Properties predicted by machine learning for known or invented materials (not first-principles results):

ML-r²SCAN gives amorphous Si79W13Ta8 (remark: a learned potential made the glass) a mass density of 6.64 g/cm³.
ML-r2SCAN+rVV10 predicts that amorphous La59Zr19Ti12Hf10 oxide (remark: a learned potential made the glass) has a mass density of 6.20 g/cm³.